According to ML-r2SCAN+rVV10, monolayer HfS2 on Sn(101) has an energy per unit area to separate the interface into unrelaxed slabs of 0.39 J m⁻².
According to ML-r2SCAN+rVV10, monolayer GeS on Pt(111) has an energy per unit area to separate the interface into unrelaxed slabs of 2.30 J m⁻².
At the ML-r2SCAN+rVV10 level, monolayer SnS on Re(10-10) shows an energy per unit area to separate the interface into unrelaxed slabs of 3.11 J m⁻².
According to ML-r2SCAN+rVV10, ML bismuth selenide supported on rhodium(100) has an energy per unit area to separate the interface into unrelaxed slabs of 3.67 J m⁻².
At the ML-r2SCAN+rVV10 level, ML WSi2N4 supported on ruthenium dioxide (110) shows an energy per unit area to separate the interface into unrelaxed slabs of 0.41 J m⁻².
According to ML-r2SCAN+rVV10, ML α-In2Se3 (octahedral indium down) supported on titanium(0001) has an energy per unit area to separate the interface into unrelaxed slabs of 6.54 J m⁻².
According to ML-r2SCAN+rVV10, ML germanium monosulfide supported on ruthenium dioxide (110) has an energy per unit area to separate the interface into unrelaxed slabs of 2.06 J m⁻².
According to ML-r2SCAN+rVV10, ML bismuth oxybromide supported on rhodium(111) has an energy per unit area to separate the interface into unrelaxed slabs of 0.60 J m⁻².
According to ML-r2SCAN+rVV10, ML WSi2N4 supported on ruthenium aluminide (110) has an energy per unit area to separate the interface into unrelaxed slabs of 0.41 J m⁻².
According to ML-r2SCAN+rVV10, monolayer GaSe on TiS2 has an energy per unit area to separate the interface into unrelaxed slabs of 0.25 J m⁻².
At the ML-r2SCAN+rVV10 level, ML antimony telluride supported on molybdenum(110) shows an energy per unit area to separate the interface into unrelaxed slabs of 2.92 J m⁻².
At the ML-r2SCAN+rVV10 level, ML tin monosulfide supported on rhodium(100) shows an energy per unit area to separate the interface into unrelaxed slabs of 3.02 J m⁻².
According to ML-r2SCAN+rVV10, ML tungsten disulfide supported on copper(111) has an energy per unit area to separate the interface into unrelaxed slabs of 0.83 J m⁻².
According to ML-r2SCAN+rVV10, ML gallium selenide supported on zirconium silicon selenide has an energy per unit area to separate the interface into unrelaxed slabs of 0.26 J m⁻².
According to ML-r2SCAN+rVV10, ML hafnium disulfide supported on niobium nitride (100) has an energy per unit area to separate the interface into unrelaxed slabs of 1.54 J m⁻².
According to ML-r2SCAN+rVV10, ML palladium diselenide supported on zirconium carbide (100) has an energy per unit area to separate the interface into unrelaxed slabs of 1.30 J m⁻².
At the ML-r2SCAN+rVV10 level, monolayer MoSe2 on VSe2 shows an energy per unit area to separate the interface into unrelaxed slabs of 0.32 J m⁻².
According to ML-r2SCAN+rVV10, ML molybdenum disulfide supported on titanium nitride (100) has an energy per unit area to separate the interface into unrelaxed slabs of 0.78 J m⁻².
At the ML-r2SCAN+rVV10 level, monolayer WSi2N4 on VTe2 shows an energy per unit area to separate the interface into unrelaxed slabs of 0.29 J m⁻².
At the ML-r2SCAN+rVV10 level, ML platinum ditelluride supported on niobium carbide (100) shows an energy per unit area to separate the interface into unrelaxed slabs of 0.88 J m⁻².
At the ML-r2SCAN+rVV10 level, ML tin monoxide supported on chromium(100) shows an energy per unit area to separate the interface into unrelaxed slabs of 2.53 J m⁻².
At the ML-r2SCAN+rVV10 level, ML molybdenum ditelluride supported on niobium carbide (100) shows an energy per unit area to separate the interface into unrelaxed slabs of 0.74 J m⁻².
At the ML-r2SCAN+rVV10 level, monolayer HfS2 on Ca2N shows an energy per unit area to separate the interface into unrelaxed slabs of 2.13 J m⁻².
At the ML-r2SCAN+rVV10 level, monolayer WS2 on ZrSiSe shows an energy per unit area to separate the interface into unrelaxed slabs of 0.30 J m⁻².